However they are worded, all statements below give machine-learned estimates of the named method's results, not calculations or measurements. Some random noise has been added.

[ML-estimated DFT (r2SCAN)] The bulk-to-interface transfer energy (dopant energy at the best interface site minus that in the semiconductor) for the chromium interstitial at the boundary between Si(001) and a film of RhGe (MnP type) (remark: an idealized interface) is about -1.62 eV.
Modelling substitutional gallium on the Ge site in the interfacial region of ZrGe (FeB type)/Ge(110) (remark: an idealized interface) with ML-estimated DFT (r2SCAN), one finds that the segregation energy per atom (most stable interface position minus a position inside the semiconductor) is -0.1 eV.
System: boron occupying one Si site at an interface site in the CaGe/Si(001) stack (remark: an idealized interface); functional: ML-estimated DFT (r2SCAN); interface segregation energy: about -0.2 eV.
Using ML-estimated DFT (r2SCAN), we find that the interface segregation energy (lowest-energy interface site minus semiconductor bulk site) for substitutional arsenic on the Si site at an interface site in the Ni₃Si/SiGe(001) stack (remark: an idealized interface) is -0.8 eV.
ML-estimated DFT (r2SCAN) | La₅Si₃ on SiGe(001) with beryllium occupying one Si site at the interface (remark: an idealized interface) | bulk-to-interface transfer energy (dopant energy at the best interface site minus that in the semiconductor) | -2.0 eV
Our ML-estimated DFT (r2SCAN) estimate of the interfacial dopant segregation energy for the N_i defect at the interface between Pd and Si(110) (remark: an idealized interface) is -1.7 eV.
For an interstitial ruthenium atom placed at the ZrGe₂-on-Si(001) interface (remark: an idealized interface), ML-estimated DFT (r2SCAN) gives the segregation energy (final minus initial energy as the dopant leaves the semiconductor interior for the best interface site) as -2.2 eV.
According to ML-estimated DFT (r2SCAN), the segregation energy per dopant atom for an interstitial manganese atom at the interface between GdSi₂ and Ge(111) (remark: an idealized interface) equals about -3.6 eV.
The segregation energy per atom (most stable interface position minus a position inside the semiconductor) for the amorphous SiO₂/SiGe₃(001) heterointerface hosting the Zn_Si substitutional defect (remark: an idealized interface; a learned potential made the glass), according to ML-estimated DFT (r2SCAN), is about -0.3 eV.
[ML-estimated DFT (r2SCAN)] The dopant segregation energy for an interstitial hafnium atom at the boundary between Ge(001) and a film of Er₅Si₃ (Mn5Si3 type) (remark: an idealized interface) is -3.0 eV.
Note on a substitutional nitrogen atom at the interface that Si(001) forms with NiGe (remark: an idealized interface): segregation energy (energy change on moving the dopant from inside the semiconductor to its most stable interface site) with ML-estimated DFT (r2SCAN) is -2.3 eV.
Our ML-estimated DFT (r2SCAN) estimate of the solute segregation energy (energy with the dopant at its preferred interface site less that with it in the semiconductor) for a single carbon atom replacing Si at the interface of SiGe(110) with an overlayer of Nb₃Ge (remark: an idealized interface) is -1.6 eV.
In the case of the LaH₂ (relaxed from COD 1538926)/Si(111) interface with antimony substituting for Si (remark: an idealized interface), the segregation energy (negative when the best interface site is more stable than a site inside the semiconductor) from ML-estimated DFT (r2SCAN) is about -1.10 eV.
Modelling chlorine at an interstitial site where Mo₃Ge meets Si(111) (remark: an idealized interface) with ML-estimated DFT (r2SCAN), one finds that the best-site segregation energy is about -3.0 eV.
What does ML-estimated DFT (r2SCAN) give for the bulk-to-interface segregation energy of the Ta/Si(110) interface with a single bismuth atom replacing Si (remark: an idealized interface)? -1.3 eV.
